monoclinic Ca2Zn3Sn6Ge2 (Cm) was studied in ML-DFT-r2SCAN, where its optical reflectivity R at 450 nm equals 64.4 %. orthorhombic CsSnPSe4 (Pnma) was studied in ML-r2SCAN+rVV10 shifted to the HSE06 gap, where its refractive index along the c axis at 589 nm equals 2.99. Within ML-HSE06+SOC, a Zn0.75Mg0.25Se/Al0.75Ga0.25As0.875Sb0.125 heterostructure, strained to GaAs (001) is found to have a predicted bandgap of Al0.75Ga0.25As0.875Sb0.125 of 1.63 eV. orthorhombic Y4SnTe2Se (Cmme) was studied in ML-r2SCAN+rVV10, where its interband ε_2 at 5 eV equals 8.07.